Surrogate-model predictions

## 4H-silicon carbide, diffusion of C-site Cd via C vacancies, q = -1
ML-estimated HSE06 results
migration barrier: 4.03 eV

## zinc-blende gallium(III) arsenide, Alᵢ diffusion, q = -1
ML-predicted r2SCAN results
migration barrier: 1.1 eV

## rutile germania, Sᵢ diffusion, q = +2
surrogate HSE06 results
migration barrier: 1.6 eV

## polar orthorhombic hafnia, diffusion of O-site Te via O vacancies, q = 0
estimated r2SCAN results
migration barrier: 3.19 eV